Machine-learning estimates, not calculations

formula	theory	remark	W_sep [J/m2]
NbIr3 (111)/TmTl (111) stack	ML-estimated r2SCAN+rVV10	-	3.51
RuAl (111)/rhombohedral GeTe (11-20) stack	ML-estimated r2SCAN+rVV10	this method failed a lab check: work of separation	3.52